Estimates, from a fitted model

# ML-estimated band gap [eV]; ML-estimated volume per atom [Å³]; ML-estimated electronic dielectric constant; ML-estimated static dielectric constant; ML-estimated shear modulus [gigapascals]
KCd2In9Sb8S4, 0.66 31 10.8 17 17
Mo₁₃Se₁₇Cl₃, 1.0 20 10.8 14 28
KPbAuS₃, 1.7 26 6.8 16 12
RbAlTe₂, 2.6 36 4.98 8 9
Ga₀.₁Ge₀.₉, 0.70 22 18.1 19 40
Rb₀.₃K₀.₇Cd₄As₃, 0.45 26 12.1 19 17
TlInO₃, 2.1 13.4 5.1 14 53
Ba₀.₀₃Pb₀.₉₇S, 0.50 26 17.2 210 29